Machine-learning estimates for known or invented materials (not simulated directly).

When tetragonal Sc5NSn4 (space group I4/m) is calculated with ML-r2SCAN, the free-carrier plasma frequency is 3.2 eV.
When the KTaO3/K0.5Ag0.5SbO3 heterojunction on SrTiO3(001) is calculated with an ML model of a dielectric-dependent hybrid + SOC (remark: this method failed a lab check), the hole barrier from the first layer into the second layer is -0.7 eV.
When Li4Al2O5 (space group Pca21) is calculated with ML-r2SCAN+rVV10, the K0 is 92 GPa.
We ran ML-r2SCAN on rhombohedral Ba2Sr2N2O (space group R3m) (calculated at 300 K) and found that its phonon thermal conductivity of the isotopically pure crystal is 2.0 W/m·K.